Estimates for ideal, clean interfaces

hexagonal Hf(0001) covered by tetragonal WSi2(101) by ML-r²SCAN+rVV10 -> work of separation 4.48 J m-2
hexagonal VB2(10-12) covered by cubic CoSi(100) by ML-r²SCAN+rVV10 -> work of separation 4.05 J m-2
hexagonal Hf3Al3C5(0001) covered by cubic YPd3(100) by ML-r²SCAN+rVV10 -> work of separation 4.16 J m-2
hexagonal WN(0001) covered by cubic TbZn(111) by ML-r²SCAN+rVV10 -> work of separation 4.64 J m-2
hexagonal TaB2(10-11) covered by rhombohedral PdCoO2(01-12) by ML-r²SCAN+rVV10 -> work of separation 2.18 J m-2
tetragonal NbIr(100) covered by monoclinic Nb6C5(110) by ML-r²SCAN+rVV10 -> work of separation 4.82 J m-2
Pb(111)–Li2CO3(001) interface by ML-r²SCAN+rVV10 (remark: this method failed a lab check: a work of adhesion's change between two substrates) -> work of separation 0.31 J m-2
orthorhombic Sr2Sn(100) covered by hexagonal SrAg5(11-21) by ML-r²SCAN+rVV10 (remark: this method failed a lab check: work of separation) -> work of separation 1.22 J m-2
I41/amd WB(001) on Im-3m Na(110) by ML-r²SCAN+rVV10 -> work of separation 1.63 J m-2
hexagonal YbSi2(10-11) covered by cubic YH2(111) by ML-r²SCAN+rVV10 -> work of separation 1.41 J m-2
hexagonal La10Si8O3(10-10) covered by cubic TiIr3(111) by ML-r²SCAN+rVV10 -> work of separation 3.46 J m-2
cubic TiIr3(111) covered by cubic YbIn(110) by ML-r²SCAN+rVV10 -> work of separation 3.25 J m-2
hexagonal Zn(0001) covered by hexagonal AlTi4N3(0001) by ML-r²SCAN+rVV10 -> work of separation 3.34 J m-2
Ag(111) on Si-ended CoSi(111) (FeSi structure) by ML-r²SCAN+rVV10 (remark: this method has passed no lab check, and failed one on pairs that react) -> work of separation 2.37 J m-2
cubic RuAl(110) covered by orthorhombic Mo2C(010) by ML-r²SCAN+rVV10 -> work of separation 4.45 J m-2
trigonal Sc2C(0001) covered by orthorhombic CrB4(101) by ML-r²SCAN+rVV10 -> work of separation 3.97 J m-2